Properties predicted by machine learning for materials that may not exist:

[ML-r2SCAN+rVV10] Mn3RuGaSb5 (C2/m): ε″ (interband, 2 eV) = 21